| Compound | Method | Remark | Predicted Tauc gap energy ET [eV] |
|---|---|---|---|
| amorphous 29.9Al2O3–31.2BaO–28.6HfO2–10.4SrO (mol%) | ML-r2SCAN with HSE06's shift | a learned potential made the glass; this method failed a lab check | 5.5 |
| a-Sr0.79Zn0.21O0.857N0.095 | ML-r2SCAN with HSE06's shift | a learned potential made the glass; this method failed a lab check | 2.8 |
| amorphous As40Nb60 | ML-r2SCAN with HSE06's shift | a learned potential made the glass; this method failed a lab check | 2.7 |
| amorphous Ge15In10Sb2Se73 | ML-r2SCAN with HSE06's shift | a learned potential made the glass; this method failed a lab check | 1.5 |